Surrogate-model predictions

monoclinic HfO2 in P21/c, Ba on Hf's site next to interstitial O / estimated hybrid DFT (HSE06) / binding energy (positive if they attract) (Fermi level at the conduction band's bottom): 0.04 eV